formula  symmetry  case  theory  remark  result
P-3m1 CaO2H2(0001) on Cmcm InI(001)  -  -  ML-r2SCAN+rVV10 with HSE06 band edges  -  VBM of CaO<sub>2</sub>H<sub>2</sub> relative to InI -1.91 eV
PdPt<sub>6</sub>Zn  #123  (113)-oriented surface  ML-r²SCAN  -  E<sub>surf</sub> 1.75 J/m²
GaSe  P-6m2  F on Se's site  ML-r2SCAN+rVV10 with HSE06 band edges  further charges may be stable  (0/+) charge transition level above the VBM 0.73 eV
FeSiAg<sub>2</sub>Bi<sub>2</sub>S<sub>7</sub>  #121  -  ML-r²SCAN  -  bulk modulus 53 GPa
amorphous Si62Fe38 oxynitride with 20% N  -  -  ML-r2SCAN+rVV10  a learned potential made the glass  mass density ρ<sub>m</sub> 3.25 g/cm³
NdSm<sub>2</sub>Pu<sub>8</sub>Bi<sub>4</sub>O<sub>27</sub>  #13  -  ML-HSE  -  clamped-ion dielectric permittivity ε(∞) 5.45
C2/m TaSb2(20-1) on P4mm PbTiO3(100)  -  -  ML-r2SCAN+rVV10  this method failed a lab check  separation work 0.53 J/m²
Mg2CdZnSe4  I-42m  Li on Zn's site, in the growth that favours it most  ML-r2SCAN+rVV10 with HSE06 band edges  further charges may be stable  defect formation energy E^f for a mid-gap Fermi level 0.26 eV
CdGeAs<sub>2</sub>(100)/ZnCN<sub>2</sub>(110) stack  -  -  ML-r2SCAN+rVV10  this method failed a lab check  separation work 0.53 J/m²
Cu<sub>4</sub>GeS<sub>4</sub>  #14  (11-1)-oriented surface  ML-RPBE  -  E<sub>ad</sub> of O using RPBE 1.80 eV
Ba<sub>3</sub>Cu<sub>3</sub>Gd<sub>3</sub>InO<sub>12</sub>  #166  -  ML-r²SCAN  -  electron band mass 3.5 m0
Sr<sub>3</sub>MgNb<sub>2</sub>O<sub>9</sub>  #164  -  ML-HSE  -  static k value 56.2